Estimated by a model fitted to DFT

When a silicon–tungsten defect pair (Si_{O}–W_{Hf}) in monoclinic HfO2 (P2_1/c) is calculated with estimated hybrid DFT (HSE06) (remark: shallow levels aren't counted), the charge-state transition level (0/-) referenced to the VBM is 3.64 eV.